Calculated results with some random noise added

4H-SiC (P63mc), nearest-neighbor pair of a V_Si vacancy and Mg substituting for Si | approximate HSE06 (remark: Mg_Si–v_Si can rearrange into a lower defect; v_Si can rearrange into a lower defect) | binding energy (positive if they attract) (Mg_Si(+1) + v_Si(0) → Mg_Si–v_Si(+1)) 1.52 eV
monoclinic HfO2, W on Hf's site next to a vacancy of O | approximate HSE06 | stabilization energy of the pair in W_Hf(0) + v_O(+2) → W_Hf–v_O(+2) 0.67 eV
ZB InP, C_P substitutional defect paired with Mg substituting for In at nearest-neighbour distance | approximate HSE06 (remark: the host may rearrange around C_P–Mg_In(+2)) | charge-conserving binding energy for C_P(-1) + Mg_In(-1) + 4 h⁺ → C_P–Mg_In(+2) 0.21 eV
InGaZnO4 (P2/m), F_O-Li_Zn pair, an ordered alloy | approximate HSE06 | binding energy for E_F pinned at mid-gap 0.51 eV